Within ML-r²SCAN+rVV10, cubic holmium monotelluride (100) on top of orthorhombic silver sulfate (001) (remark: this method failed a lab check) is found to have a work of separation (WoS) of 1.49 J m-2.

Ti2NbSi6 (P6222) was studied in ML-r2SCAN, where its electrical resistivity at 300 K equals 22.3 micro-ohm cm.

Within ML-r²SCAN on a learned potential's paths, P migration by the vacancy mechanism in ScP2 (P6/mmm) (path: the easiest) is found to have a migration barrier of 0.59 eV.

BaZn<sub>3</sub>Ga<sub>3</sub>Au<sub>4</sub> (P-6m2) was studied in ML-r²SCAN+rVV10, where its E<sub>form</sub> equals -0.36 eV/atom.

Si<sub>0.77</sub>Ba<sub>0.23</sub>O<sub>x</sub>N<sub>y</sub> glass (N/(N+O) = 0.22) was studied in ML-r2SCAN (remark: a learned potential made the glass), where its low-frequency dielectric constant equals 8.0.

GdZrSb (I4/mmm) was studied in ML-PBEsol, where its electrical resistivity at 300 K equals 45.9 micro-ohm cm.

Within ML-r2SCAN, GaCu<sub>3</sub>Ag<sub>2</sub>Pt<sub>4</sub> (P4/mmm) is found to have an estimated band gap of 0.00 eV.

Within ML-r2SCAN, a neutral vacant oxygen site (VO) in Ba<sub>14</sub>Ti<sub>4</sub>Nb<sub>4</sub>Ir<sub>4</sub>O<sub>31</sub> (C2/m) (under oxygen-rich conditions) is found to have an energy of formation of 5.04 eV.

a Si<sub>1−x</sub>Ge<sub>x</sub> (x = 0.625)/In<sub>x</sub>Al<sub>1−x</sub>As (x = 0.6875) heterostructure on a (110) Ge substrate was studied in ML-HSE06 + SOC (remark: this method failed a lab check), where its barrier height for holes going from Si<sub>0.375</sub>Ge<sub>0.625</sub> to In<sub>0.6875</sub>Al<sub>0.3125</sub>As equals 0.18 eV.

Ru4NdLa4As2P2O6 (I4mm, #107) was studied in ML-r2SCAN (remark: 4f levels left out), where its estimated band gap equals 0.00 eV.

Within ML-r2SCAN, Bi<sub>3</sub>O<sub>4</sub>Br (Cc) is found to have an average electron effective mass of 0.56 m0.

Fluorine incorporated on the sulfur sublattice (FS) in strontium trisulfide (P-42<sub>1</sub>m) (growth conditions giving the lowest defect formation energy) was studied in ML-r²SCAN with HSE06 band edges (remark: further charges may be stable), where its defect formation energy at mid-gap equals 1.16 eV.